Output of a DFT surrogate (not calculations):

ML-r2SCAN run on Ta2Ni9Zn (space group P4/mmm) finished: bulk over shear modulus = 2.1
ML-r2SCAN run on Ca3O6Se (space group P3_1) finished: hole density of states mass = 12 m_e
ML-r2SCAN run on Ru11PtBa20O48 (space group Pm) finished: formation energy with spin-orbit coupling = -2.2 eV/atom
ML-r2SCAN+rVV10 run on film of cubic ScPt(110) on orthorhombic inverse perovskite Sr3SiO(001), lattice match 2 finished: interface dipole = 1.7 eV